Surrogate-model predictions (not first-principles results)

SrBi2O4(100) [C2/m] on top of BaSnO3(110) [Pm-3m]
functional: ML-r2SCAN+rVV10
remark: this method failed a lab check
work of separation: 0.49 J/m²